Estimates, from a fitted model

# ML-estimated band gap [electron volts]; ML-estimated thermal conductivity λ [W/(m K)]; ML-estimated hardness [gigapascals]; ML-estimated point of fusion [kelvins]; ML-estimated energy of formation [eV atom⁻¹]
CoIn2(As2O7)2: 3.01, 3.9, 5.2, 1361, -1.6
K0.1Rb0.9Sb2: 0.69, 0.67, 1.3, 837, -0.36
Sm2Yb4O9: 4.53, 3.5, 9, 2608, -3.8
LiNb3(SeCl6)2: 1.87, 1.0, 1.5, 655, -1.4
Sr4Zr2Sn2TeO14: 3.99, 1.6, 7.8, 2075, -2.9
Cs2SnI4.1Cl1.9: 1.67, 0.40, 0.65, 701, -1.3
MgGa2SnSe6: 2.19, 1.2, 2.8, 1098, -0.8
Sr2ZnNi2Te2O2: 0.93, 3.4, 3.8, 1387, -1.5
Cs2InAgI6: 1.68, 0.35, 0.9, 732, -1.1
cubic Co2.8In0.2O4 (Fd-3m): 1.46, 8, 12, 1749, -1.4
KPPdO4: 2.26, 3.1, 4.4, 1091, -2.0
Ba2InSbS5: 2.46, 0.8, 2.0, 1235, -1.4
Sn0.9571Si0.0399Se (Pnma): 0.90, 1.2, 0.71, 986, -0.44
Li3LaSb2: 0.57, 2.4, 2.7, 1446, -0.9
Bi4MgS7: 0.98, 0.9, 1.4, 1128, -0.52
Na3LiNb6O17: 3.54, 1.9, 5.9, 1492, -2.7